AgTiF6 (space group P-1), at 300 K by ML-r2SCAN meta-GGA => lattice contribution to thermal conductivity in the isotopically pure limit 1.99 W m-1 K-1
calcium metavanadate (CaV2O6) (space group C2/m) by ML-r2SCAN meta-GGA => isotopically pure average lattice thermal conductivity at room temperature (r2SCAN, BTE) 3.9 W m-1 K-1
Sr6SnPd2O12 (space group P-1), at 300 K by ML-r2SCAN meta-GGA => lattice contribution to thermal conductivity in the isotopically pure limit 2.55 W m-1 K-1
Sr2MnCeO6 (space group P21/c), at 300 K by ML-r2SCAN+U => lattice contribution to thermal conductivity in the isotopically pure limit 3.16 W m-1 K-1